Output of a DFT surrogate for known or invented materials (not simulated directly)

With ML-r2SCAN+rVV10, we obtain for a-C₂₉H₄N₁₂Ni₅₅ (density 2.817 g/cm³) (remark: a learned potential made the glass) an E-modulus of 255 GPa.

Calculations on Al(111) on top of B-ended CuAl2-type Mo₂B(001) with ML-r2SCAN+rVV10 (remark: this method failed a lab check) yield a work of separation W_sep of 3.2 J/m^2.

With ML-r2SCAN+rVV10, we obtain for amorphous Sb66As6Te23S5 (remark: a learned potential made the glass) an E-modulus of 27 GPa.

With ML-r2SCAN+rVV10, we obtain for rhombohedral AgIn₃Te₅ [R3, rhombohedral] a predicted band gap of 0.9 eV.

With ML-G0W0 with spin-orbit coupling, we obtain for monoclinic BaSiBO₄F [P2₁/c, monoclinic] a predicted band gap of 9.1 eV.

With ML-r2SCAN+rVV10, we obtain for hexagonal RbK₃BeSb₂ [P6₃/mmc, hexagonal] a mh of 1.9 m_e.

With ML-r2SCAN+rVV10 with HSE06 band edges, we obtain for Imma SiB3(010) on F-43m AlAs(110) a valence band offset of SiB₃ with respect to AlAs of -0.2 eV.

With ML-r2SCAN with HSE06 band edges, we obtain for a V₃Sb/GaN(0001̄) Schottky contact (remark: this method failed a lab check) an Ec − EF at the interface of 0.8 eV.

Calculations on Au(111) on top of TiO2-ended cubic perovskite-type BaTiO₃(001) with ML-r2SCAN+rVV10 (remark: this method failed a lab check) yield a work of separation W_sep of 0.9 J/m^2.

Calculations on AlGaN₂(110) (Pmc2₁) [wurtzite (10-10)] with a Pd₂B(110) (Pnnm) overlayer, coincidence cell 2 with ML-r2SCAN+rVV10 with HSE06 band edges (remark: this method failed a lab check) yield an Ec − EF at the interface of 2.2 eV.

With ML-r2SCAN+rVV10, we obtain for O/Cs site exchange in monoclinic CsK₂InO₃ [C2/m, monoclinic] (charge: 0) a close anti-site pair energy of 4.0 eV.

Calculations on orthorhombic Rb₃Sr₅Sc₃Cu₄Se₁₃ [Pbca, orthorhombic] with ML-r2SCAN yield a mh of 2.5 m_e.

Calculations on the (100) surface plane of tetragonal Hf₃Bi₂ [P4₂nm, tetragonal] with ML-r2SCAN yield a surface formation energy of 0.7 J/m^2.

With ML-r2SCAN with hybrid band edges, we obtain for amorphous Dy2O3 on Si (remark: a learned potential made the glass; this method failed a lab check; 4f levels left out) a CBO (barrier for electrons) of 1.5 eV.

Calculations on a-Si₀.₅₉Y₀.₄₁OxNy (N/(N+O) = 0.37) with ML-r2SCAN (remark: a learned potential made the glass) yield a predicted band gap Eg including band-tail states of 3.5 eV.

With ML-r2SCAN+rVV10 with HSE06 band edges, we obtain for VFeSb(100) (F4̄3m) with a Cr(111) (Im3̄m) overlayer (remark: this method failed a lab check) an Ec − EF at the interface of 0.6 eV.

With ML-HSE06+SOC, we obtain for GaN/Cd0.25Zn0.75O on GaN(0001) (remark: this method failed a lab check) a valence band offset of GaN with respect to Cd₀.₂₅Zn₀.₇₅O of -0.2 eV.

Calculations on triclinic C₂₃H₁₃Cl₂NCo [P1̄, triclinic] with ML-r2SCAN+rVV10 yield an electron effective mass of 5 m_e.

Calculations on MgO(100) (Fm3̄m)/CaMg₂As₂(0001) (P3̄m1) with ML-r2SCAN+rVV10 with HSE06 band edges yield a valence band offset of MgO with respect to CaMg₂As₂ of -3.3 eV.

Calculations on CuZn(110) on top of delafossite-type PtCoO₂(011̄2) with ML-r2SCAN+rVV10 (remark: this method failed a lab check) yield a work of separation W_sep of 2.1 J/m^2.

Calculations on the (11-2) surface of Au5Sb [C2/m] with ML-r2SCAN yield a surface formation energy of 0.6 J/m^2.

Calculations on monoclinic Mn₂Co₃Zn [P2/m, monoclinic] with ML-r2SCAN yield a ħω_p of 3.3 eV.

With ML-r2SCAN with HSE06 band edges, we obtain for Ca-site Y in orthorhombic MgCaSi [Pnma, orthorhombic] (remark: further charges may be stable) a charge-state transition level (0/+1) referenced to the VBM of 0.3 eV.

With ML-r2SCAN with HSE06 band edges, we obtain for a V₃Pt/Si(001) Schottky contact (remark: this method failed a lab check) an Ec − EF at the interface of 0.5 eV.